Estimated by a model fitted to DFT

rhombohedral LaAlO3 (R-3c), one Ag atom in place of a host Al atom with In on the La sublattice as its nearest neighbour | ML-estimated HSE06 (remark: shallow levels aren't counted) | +1/0 thermodynamic level below the CBM 4.93 eV
B1 MgO, complex of an extra, interstitial F atom and a Li interstitial | ML-HSE06 | pair binding energy for a Fermi level at the conduction band's bottom 0.75 eV